Learned estimates of DFT results for possibly hypothetical materials

At the ML-r2SCAN with HSE06 band edges level, F_S in La₃CuSiS₇ [P6₃] (remark: further charges may be stable) shows a transition level below conduction band (0/-1) of 0.20 eV.
According to ML-HSE, vanadium at the cerium position in Na₂CeSi₃O₉ [P6₃/m] (remark: further charges may be stable) has a transition level below conduction band (0/-1) of 1.46 eV.
According to ML-r2SCAN with HSE06 band edges, Mn_Ga in wurtz-stannite AgCd₂GaS₄ (remark: further charges may be stable) has a transition level below conduction band (0/-1) of 1.41 eV.
According to ML-HSE, K_Ba in Ba₂ZnSe₂O [Cmc2₁] (remark: further charges may be stable) has a transition level below conduction band (0/-1) of 2.64 eV.
According to ML-HSE, V_Cu in Cu₂InTiS₄ [I-4] (remark: further charges may be stable) has a transition level below conduction band (0/-1) of 1.41 eV.
At the ML-HSE level, F_S in SrAu₂S₂ [I4₁/amd] (remark: further charges may be stable) shows a transition level below conduction band (0/-1) of 1.28 eV.
At the ML-HSE level, Sb_S in ErCu₃S₃ [R-3] (remark: further charges may be stable; 4f levels left out) shows a transition level below conduction band (0/-1) of 1.80 eV.
According to ML-r2SCAN+rVV10 with HSE06 band edges, B vacancy in Si2B11P [Cmc21] (remark: further charges may be stable) has a transition level below conduction band (0/-1) of 1.08 eV.